compound, space group, method, mean interband ε2 from 800 to 2500 nm
TaV₆Mo₂, #12, ML-r2SCAN meta-GGA, 45.0
Ti₃CuGa₂N, #227, ML-r2SCAN meta-GGA, 37.5
Y₂IrZn, #38, ML-r2SCAN meta-GGA, 43.4
Hf₄Mg₆Fe₅Au₅, #31, ML-r2SCAN meta-GGA, 45.9
GaTiSn₃, #2, ML-r2SCAN meta-GGA, 56.4
CaCu2Fe5, P4/nmm, ML-r2SCAN meta-GGA, 36.4
ZrRhPtP, P4/nmm, ML-r2SCAN meta-GGA, 31.2
AgZn₅Al, #15, ML-r2SCAN meta-GGA, 60.0
Ta20TeSeS3O3, P4mm, ML-r2SCAN+rVV10, 38.4
Hf₂MnCu₁₁Sn, #55, ML-r2SCAN meta-GGA, 47.8
CaMg₄Zn, #51, ML-r2SCAN meta-GGA, 47.1
Ca5Tb20Gd9Ti6N40, R-3m, ML-r2SCAN meta-GGA, 2.5